| Formula | Theory | Unrelaxed interfacial cleavage energy [J m-2] |
|---|---|---|
| Rh(110)/GaS monolayer | ML-r²SCAN+rVV10 | 1.44 |
| 1T-TaS2/MoSi2N4 monolayer | ML-r²SCAN+rVV10 | 0.31 |
| Cu(111)/TiS3 monolayer | ML-r²SCAN+rVV10 | 1.35 |
| Td-WTe2/GeS monolayer | ML-r²SCAN+rVV10 | 0.30 |
| Tl(10-10)/GaS monolayer | ML-r²SCAN+rVV10 | 0.29 |
| monolayer GaTe on RuO2(110) | ML-r²SCAN+rVV10 | 0.40 |
| Ti(0001)/HfS2 monolayer | ML-r²SCAN+rVV10 | 3.16 |
| Tl(0001)/MoSSe monolayer (Se side down) | ML-r²SCAN+rVV10 | 0.46 |
| Ir(111)/MoSSe monolayer (Se side down) | ML-r²SCAN+rVV10 | 1.17 |
| Cu(110)/PdS2 monolayer | ML-r²SCAN+rVV10 | 1.32 |
| Pd(110)/PbI2 monolayer | ML-r²SCAN+rVV10 | 1.54 |
| NiAl(110)/PbI2 monolayer | ML-r²SCAN+rVV10 | 0.23 |
| Ag(111)/InSe monolayer | ML-r²SCAN+rVV10 | 0.59 |
| monolayer MoSi2N4 on Ni(111) | ML-r²SCAN+rVV10 | 0.52 |
| WSi2(110)/HfS2 monolayer | ML-r²SCAN+rVV10 | 0.80 |
| monolayer WSSe (S side down) on CoSi2(110) | ML-r²SCAN+rVV10 | 0.57 |
| TiC(100)/GaSe monolayer | ML-r²SCAN+rVV10 | 0.40 |
| graphite/GeS monolayer | ML-r²SCAN+rVV10 | 0.33 |
| Al(100)/PdSe2 monolayer | ML-r²SCAN+rVV10 | 3.68 |
| Y(10-10)/PtSe2 monolayer | ML-r²SCAN+rVV10 | 4.31 |
| monolayer ZrS3 on As(01-12) | ML-r²SCAN+rVV10 | 0.35 |
| monolayer ZrS2 on Hf(0001) | ML-r²SCAN+rVV10 | 3.24 |
| monolayer WSSe (S side down) on Nb2CS2 | ML-r²SCAN+rVV10 | 0.34 |
| Ag(110)/MoSe2 monolayer | ML-r²SCAN+rVV10 | 0.77 |
| monolayer ZrSe2 on Ti(10-10) | ML-r²SCAN+rVV10 | 2.88 |
| Ir(100)/TiS3 monolayer | ML-r²SCAN+rVV10 | 3.09 |
| RuAl(110)/PtSe2 monolayer | ML-r²SCAN+rVV10 | 1.81 |
| monolayer GeSe on ZrC(100) | ML-r²SCAN+rVV10 | 1.03 |
| Tl(0001)/WSSe monolayer (S side down) | ML-r²SCAN+rVV10 | 0.45 |
| monolayer MoSi2N4 on VTe2 | ML-r²SCAN+rVV10 | 0.29 |
| monolayer MoTe2 on IrTe2 | ML-r²SCAN+rVV10 | 0.35 |
| monolayer ZrNCl on Zn(0001) | ML-r²SCAN+rVV10 | 0.31 |